Machine-learning estimates, not calculations

{"formula": "2H-tungsten diselenide", "sg": "P6₃/mmc", "case": "Fᵢ-Sc_W associate", "xc": "ML-HSE06", "association energy (energy released on pairing) for neutral defects [eV]": 1.01}
{"formula": "h-BN", "sg": "P63/mmc", "case": "Li on B's site next to a vacancy of N", "xc": "surrogate HSE06", "association energy (energy released on pairing) for Li_B⁰ + Va_N¹⁺ ⇌ (Li_B–Va_N)¹⁺ [eV]": 3.75}
{"formula": "rutile titania", "sg": "P4₂/mnm", "case": "Y_Ti-C_Ti associate", "xc": "surrogate HSE06", "association energy (energy released on pairing) for C_Ti⁰ + Y_Ti¹⁻ ⇌ (C_Ti–Y_Ti)¹⁻ [eV]": 0.44}
{"formula": "aluminum nitride (AlN)", "case": "Alᵢ-Na_Al associate", "xc": "surrogate HSE06", "association energy (energy released on pairing) for Na_Al²⁻ + Alᵢ²⁺ ⇌ (Na_Al–Alᵢ)⁰ [eV]": 3.17}
{"formula": "ordered Hf₀.₅Zr₀.₅O₂", "sg": "Pc", "case": "Na_Hf-Al_Zr associate, atomically ordered alloy", "xc": "ML-predicted HSE06", "association energy (energy released on pairing) for Al_Zr¹⁻ + Na_Hf³⁻ ⇌ (Al_Zr–Na_Hf)⁴⁻ [eV]": -0.12}
{"formula": "monoclinic HfO2", "sg": "P21/c", "case": "vacancy of O next to interstitial Cu", "xc": "estimated HSE06", "association energy (energy released on pairing) for Va_O⁰ + Cuᵢ¹⁻ ⇌ (Va_O–Cuᵢ)¹⁻ [eV]": 1.49}
{"formula": "hexagonal lanthana", "case": "Cd_La-Ag_La associate", "xc": "ML-predicted HSE06", "association energy (energy released on pairing) for Ag_La¹⁻ + Cd_La¹⁻ ⇌ (Ag_La–Cd_La)²⁻ [eV]": 0.22}
{"formula": "zinc telluride (ZnTe)", "case": "S_Te-C_Te associate", "xc": "ML-predicted HSE06", "association energy (energy released on pairing) for C_Te²⁻ + S_Te⁰ ⇌ (C_Te–S_Te)²⁻ [eV]": 0.02}
{"formula": "IGZO (InGaZnO₄)", "sg": "P2/m", "case": "Va_In-Ti_In associate, atomically ordered alloy", "xc": "surrogate HSE06", "association energy (energy released on pairing) for Ti_In¹⁺ + Va_In²⁻ ⇌ (Ti_In–Va_In)¹⁻ [eV]": 1.12}
{"formula": "wurtzite BeO", "sg": "P63mc", "case": "Fe on Be's site next to interstitial Na", "xc": "surrogate HSE06", "association energy (energy released on pairing) for Fe_Be¹⁻ + Naᵢ¹⁺ ⇌ (Fe_Be–Naᵢ)⁰ [eV]": 1.29}
{"formula": "silicon (Si)", "case": "Mnᵢ-N_Si associate", "xc": "surrogate HSE06", "association energy (energy released on pairing) for neutral defects [eV]": 2.29}
{"formula": "alpha-aluminum oxide", "sg": "R3̄c", "case": "Coᵢ-C_Al associate", "xc": "ML-estimated HSE06", "association energy (energy released on pairing) for EF at the CBM [eV]": 4.09}
{"formula": "CuAu-I ordered In₀.₅Ga₀.₅As", "sg": "P4̄m2", "case": "Hᵢ-Cl_As associate, atomically ordered alloy", "xc": "ML-predicted HSE06", "association energy (energy released on pairing) for neutral defects [eV]": 0.56}
{"formula": "diamond (carbon)", "case": "In_C-As_C associate", "xc": "ML-HSE06", "association energy (energy released on pairing) for EF at midgap [eV]": -0.53}
{"formula": "monoclinic ZrO2", "sg": "P21/c", "case": "Si on Zr's site next to interstitial Zr", "xc": "ML-estimated HSE06", "association energy (energy released on pairing) for Si_Zr⁰ + Zrᵢ⁴⁺ ⇌ (Si_Zr–Zrᵢ)⁴⁺ [eV]": 1.6}
{"formula": "tetragonal germania", "case": "Sc_Ge-Sb_Ge associate", "xc": "estimated HSE06", "association energy (energy released on pairing) for EF at the VBM [eV]": 0.12}
{"formula": "tetragonal STO", "sg": "I4/mcm", "case": "Zr_Ti-Lu_Ti associate", "xc": "ML-HSE06", "association energy (energy released on pairing) for Lu_Ti¹⁻ + Zr_Ti⁰ ⇌ (Lu_Ti–Zr_Ti)¹⁻ [eV]": -0.19}
{"formula": "wurtzite GaN", "sg": "P63mc", "case": "interstitial Fe next to interstitial H", "xc": "estimated HSE06", "association energy (energy released on pairing) for Feᵢ²⁺ + Hᵢ¹⁺ ⇌ (Feᵢ–Hᵢ)³⁺ [eV]": -0.59}
{"formula": "2H-WS2", "sg": "P63/mmc", "case": "F on S's site next to Hf on W's site", "xc": "ML-predicted HSE06", "association energy (energy released on pairing) for neutral defects [eV]": 1.97}
{"formula": "cadmium telluride (CdTe)", "case": "Be_Cd-As_Te associate", "xc": "ML-predicted HSE06", "association energy (energy released on pairing) for As_Te¹⁺ + Be_Cd⁰ ⇌ (As_Te–Be_Cd)¹⁺ [eV]": 0.17}
{"formula": "α-quartz silicon dioxide", "sg": "P3₂21", "case": "Kᵢ-Cuᵢ associate", "xc": "ML-estimated HSE06", "association energy (energy released on pairing) for EF at the VBM [eV]": -1.35}
{"formula": "4H-SiC", "sg": "P63mc", "case": "interstitial Fe next to interstitial N", "xc": "ML-HSE06", "association energy (energy released on pairing) for Feᵢ¹⁺ + Nᵢ¹⁻ ⇌ (Feᵢ–Nᵢ)⁰ [eV]": 1.89}
{"formula": "beta-gallium(III) oxide", "sg": "C2/m", "case": "Ga_O-Cd_Ga associate", "xc": "estimated HSE06", "association energy (energy released on pairing) for Fermi level at the host's own trapped hole's level [eV]": 2.12}
{"formula": "cubic yttria", "case": "Va_Y-I_O associate", "xc": "ML-HSE06", "association energy (energy released on pairing) for I_O¹⁺ + Va_Y¹⁻ ⇌ (I_O–Va_Y)⁰ [eV]": 4.19}